Machine-learning estimates, not calculations

{"formula": "hexagonal Ta3AlC2(0001) on tetragonal Pr2O2Te(103)", "xc": "ML-r2SCAN+rVV10", "remark": "this method failed a lab check: work of separation", "work of separation [J m-2]": 1.9}